A fitted model's guesses for possibly hypothetical materials (not calculations)

Crystal; Space group; Method; Result
SrVSbBrO4; P-1; ML-HSE06 hybrid DFT; high-frequency dielectric constant 3.96
cubic Ba9La2B2Sb3N7; Pm-3m; ML-HSE06 hybrid DFT; high-frequency dielectric constant 7.15
tetragonal YPd2F11; I4/mcm; ML-r2SCAN meta-GGA; high-frequency dielectric constant 3.19
monoclinic Li4CaN2; P2; ML-r2SCAN meta-GGA; high-frequency dielectric constant 5.17
LiGaTeS; Cc; ML-r2SCAN and r2SCAN+rVV10; high-frequency dielectric constant 5.78
triclinic BaFeF6; P-1; ML-HSE06 hybrid DFT; high-frequency dielectric constant 2.82
monoclinic SrTiGaO5; P2; ML-HSE06 hybrid DFT; high-frequency dielectric constant 3.80
Rb2Ni3Ti4O12; P-1; ML-r2SCAN and HSE06; high-frequency dielectric constant 3.89
Nd2Pb2O7; R32; ML-r2SCAN0; high-frequency dielectric constant 4.60
KSm6Ag3Sb2O16; P-4; ML-HSE06 hybrid DFT; high-frequency dielectric constant 4.00
monoclinic KAlSeS; P2_1/c; ML-r2SCAN meta-GGA; r2SCAN-calculated ε_inf 3.71
monoclinic Ga4SiSe8; Pm; ML-HSEsol; high-frequency dielectric constant 6.40
monoclinic KSbO3; C2/m; ML-PBE0; high-frequency dielectric constant 2.86
tetragonal Fr2CaCl4; I4/mmm; ML-r2SCAN and r2SCAN+rVV10; high-frequency dielectric constant 2.64
triclinic K2Be(NH2)4; P-1; ML-r2SCAN meta-GGA; high-frequency dielectric constant 2.53
monoclinic Gd2W3O12; -; ML-HSE06, on the structure from r2SCAN; optical dielectric constant ε∞ calculated with HSE06 3.70